These calculated values have been blurred a little, so none is exact

| formula | symmetry | system | method | remark | result |
|---|---|---|---|---|---|
| baddeleyite-type HfO2 | - | F_O-Mg_Hf | approximate HSE | the host may rearrange around F_O–Mg_Hf(+1) | (-/+) transition level above the valence band 1.43 eV |
| alpha-Al2O3 | R-3c | Zn on Al's site next to interstitial H | approximate HSE | - | E_b for neutral pair from neutral constituents (isolated defects minus complex) 6.3 eV |